ML-r²SCAN with HSE06 band edges gives ZrIr$_{3}$/O-terminated diamond (001) (remark: this method failed a lab check) an electron barrier of 3.51 eV.